Y3ScGa4O12 (Ia-3) by ML-DFT-HSE06 -> high-frequency relative permittivity 3.83
LiMnZn8Ni2O12 (I-4m2) by ML-DFT-r2SCAN -> ε∞ (r2SCAN) 5.12
SnClF3 (P-6m2) by ML-PBE0 -> high-frequency relative permittivity 2.30
Cs2MnSnTe4 (Fddd) by ML-DFT-HSE06 -> high-frequency relative permittivity 5.35
Sr4V2O9 (P-3c1, #165) by ML-DFT-r2SCAN -> ε∞ (r2SCAN) 4.29
Mg6SnSe8 (Fm-3m, #225) by ML-DFT-r2SCAN -> ε∞ (r2SCAN) 6.31
SrNi2(AsO4)2 (I41cd) by ML-PBEsol+U -> high-frequency relative permittivity 3.82
ScAl7N8 (Cm) by ML-DFT-r2SCAN -> ε∞ (r2SCAN) 4.53
V4BiClO11 (P-3m1, #164) by ML-DFT-HSE06 -> high-frequency relative permittivity 4.31
PbLa12O20 (I23) by ML-DFT-r2SCAN -> ε∞ (r2SCAN) 4.40
uranyl molybdate (P21/c, #14) by ML-DFT-r2SCAN -> high-frequency relative permittivity 3.71
Ag4ZrTe4 (I-42m, #121) by ML-DFT-HSE06 -> high-frequency relative permittivity 7.62
nickel manganite (Cm, #8) by ML-DFT-HSE06 -> high-frequency relative permittivity 5.78
Mo3O2S4 (P3m1, #156) by ML-r2SCAN and r2SCAN+rVV10 -> high-frequency relative permittivity 9.9
Mn3FeS4 (Pmn21, #31) by ML-HSE06, on the structure from r2SCAN+rVV10 -> optical dielectric constant ε∞ calculated with HSE06 5.77
K2PbSnBr6 (R3, #146) by ML-DFT-HSE06 -> high-frequency relative permittivity 3.94
ZnAl2CO2 (P-3m1, #164) by ML-DFT-r2SCAN -> ε∞ (r2SCAN) 4.66
Ge2Se5 (I41/acd, #142) by ML-DFT-r2SCAN -> high-frequency relative permittivity 6.34
YBS3O12 (Fmm2, #42) by ML-DFT-r2SCAN -> ε∞ (r2SCAN) 2.48
CO (P212121) by ML-r2SCAN and r2SCAN+rVV10 -> high-frequency relative permittivity 2.61
ordered LaIn0.5Al0.5O3 (P21/c, #14) by ML-DFT-r2SCAN -> high-frequency relative permittivity 4.39
SmOF (P21/c) by ML-DFT-HSE06 -> high-frequency relative permittivity 3.13
potassium niobate (P-1, #2) by ML-DFT-r2SCAN -> high-frequency relative permittivity 3.35
Mg3Ga2O6 (I4/mmm, #139) by ML-DFT-r2SCAN -> high-frequency relative permittivity 3.42